Surrogate-model predictions for possibly hypothetical materials (not simulated directly).

[ML-HSE06 with spin–orbit coupling] In₀.₇₅Al₀.₁₈₇₅Ga₀.₀₆₂₅As/CdSe heterojunction, strained to GaSb (110): predicted first layer's gap = 0.460 eV
[ML-r²SCAN shifted to the HSE06 gap] Sr₇Lu₆CuHgF₃₈ in P1̄: direct absorption at 589 nm = 0.1 per μm
[ML-r2SCAN meta-GGA] V₂Ru₃Si in Cmmm: mean field temperature = 407 K
[ML-HSE06 hybrid DFT] Cd5TeS4 in I-4m2, Sr on Cd's site (remark: further charges may be stable): transition level below conduction band (+1/0) = 1.52 eV